Properties predicted by machine learning for real and hypothetical materials:

Q: What does ML-r2SCAN+rVV10 with HSE06 band edges give for a TiN (100) [Fm-3m]/MgSe2 (100) [Pa-3] stack (remark: this method failed a lab check)?
A: The n-type SBH is 0.91 eV.

Task: estimate the ML-r2SCAN+rVV10 with HSE06 band edges result for a PdSb2 (100) [Pa-3]/ZrO2 (001) [P42/nmc] stack (remark: this method failed a lab check).
Answer: n-type SBH 1.53 eV

Task: estimate the ML-r2SCAN+rVV10 with HSE06 band edges result for Fm-3m LaMg3(110) on Cmcm Sr2Ta2O7(010) (remark: this method failed a lab check).
Answer: n-type SBH -0.06 eV

Q: What does ML-r2SCAN+rVV10 with HSE06 band edges give for a ScSe (100) [Fm-3m]/Cu2SiS3 (010) [Cc] stack, fit 2 (remark: this method failed a lab check)?
A: The n-type SBH is 1.21 eV.

Task: estimate the ML-r2SCAN+rVV10 with HSE06 band edges result for a TiAl (001) [P4/mmm]/BeO (10-10) [P63mc] stack (remark: this method failed a lab check).
Answer: n-type SBH 4.44 eV

Q: What does ML-r2SCAN+rVV10 with HSE06 band edges give for a Hf2Si (001) [I4/mcm]/Bi2O2S (021) [Pnnm] stack (remark: this method failed a lab check)?
A: The n-type SBH is -0.50 eV.

Q: What does ML-r2SCAN+rVV10 with HSE06 band edges give for a Bi (01-15) [R-3m]/Si2CN4 (100) [Aea2] stack (remark: this method failed a lab check)?
A: The n-type SBH is 3.43 eV.

Q: What does ML-r2SCAN+rVV10 with HSE06 band edges give for a CoPt (001) [P4/mmm]/Cu2SiS3 (010) [Cc] stack (remark: this method failed a lab check)?
A: The n-type SBH is 1.39 eV.

Task: estimate the ML-r2SCAN+rVV10 with HSE06 band edges result for a Zr3Te (110) [I-4]/4H SiC (11-20) stack (remark: this method failed a lab check).
Answer: n-type SBH 1.48 eV

Q: What does ML-r2SCAN+rVV10 with HSE06 band edges give for a NiAs (10-10) [P63/mmc]/Mg3Sb2 (0001) [P-3m1] stack (remark: this method failed a lab check)?
A: The n-type SBH is 0.46 eV.

Task: estimate the ML-r2SCAN+rVV10 with HSE06 band edges result for a Co (0001) [P63/mmc]/Bi2MgO6 (101) [P42/mnm] stack (remark: this method failed a lab check).
Answer: n-type SBH -0.93 eV

Q: What does ML-r2SCAN+rVV10 with HSE06 band edges give for a WN (10-12) [P-6m2]/CdSnAs2 (110) [I-42d] stack (remark: this method failed a lab check)?
A: The n-type SBH is -0.37 eV.

Q: What does ML-r2SCAN+rVV10 with HSE06 band edges give for a Co (0001) [P63/mmc]/Ga4GeO8 (20-1) [C2/m] stack (remark: this method failed a lab check)?
A: The n-type SBH is 0.23 eV.

Q: What does ML-r2SCAN+rVV10 with HSE06 band edges give for Fm-3m Au(100) on C2/m As2Te3(001) (remark: this method failed a lab check)?
A: The n-type SBH is 0.22 eV.

Task: estimate the ML-r2SCAN+rVV10 with HSE06 band edges result for a CoSi (100) [P213]/ZnSb2O6 (100) [P42/mnm] stack (remark: this method failed a lab check).
Answer: n-type SBH -0.24 eV

Q: What does ML-r2SCAN+rVV10 with HSE06 band edges give for a NbRu (101) [P4/mmm]/MgO (100) [Fm-3m] stack (remark: this method failed a lab check)?
A: The n-type SBH is 2.62 eV.